These calculated values have been blurred a little, so none is exact

With approximate HSE06, we obtain for Sc on Ga's site next to Si on Ga's site in wurtzite GaN (P63mc) a binding energy, neutral complex from neutral partners of -0.07 eV.
With approximate HSE06, we obtain for Ge on Al's site next to a vacancy of N in wurtzite AlN (P63mc) a binding energy (positive if they attract) (Ge_Al(+1) + v_N(0) → Ge_Al–v_N(+1)) of 1.11 eV.
With approximate HSE06, we obtain for interstitial oxygen beside a Ga_Al substitution in α-Al2O3 (remark: the host may rearrange around Ga_Al–O_i(+2); the host may rearrange around O_i(+2)) a binding energy (positive if they attract) (Fermi level at the valence band's top) of 0.06 eV.
Calculations on substitutional C on the O site and substitutional La on the Zr site side by side in Hf0.5Zr0.5O2 in hafnia's polar orthorhombic form, with Hf and Zr in alternate (001) planes with approximate HSE06 (remark: the host may rearrange around C_O–La_Zr(+3); the host may rearrange around C_O(+4)) yield a binding energy of the pair in charge state +3 of 1.18 eV.
Calculations on C on O's site next to W on Hf's site in monoclinic HfO2 with approximate HSE06 (remark: the host may rearrange around C_O–W_Hf(+4); C_O–W_Hf can rearrange into a lower defect) yield a complex binding energy, C_O(+3) + W_Hf(+1) → C_O–W_Hf(+4) of 0.47 eV.
Calculations on a nearest-neighbor pair of Sn in place of one Si atom and substitutional Ga on the Si sublattice in silicon with approximate HSE06 (remark: Ga_Si–Sn_Si(+1) may not be converged) yield a pair binding energy at total charge +1 of 0.3 eV.
Calculations on a complex of a Si atom occupying a Ge site and a H interstitial in alpha-quartz GeO2 with approximate HSE06 (remark: the host may rearrange around Si_Ge–H_i(-1); the host may rearrange around H_i(-1)) yield a defect-pair binding energy for Si_Ge(0) + H_i(-1) → Si_Ge–H_i(-1) of -0.14 eV.
Calculations on the nearest-neighbour configuration of the Sc_Si substitutional defect and a single C vacancy in 4H-SiC with approximate HSE06 yield a binding energy in the neutral charge state of 3.8 eV.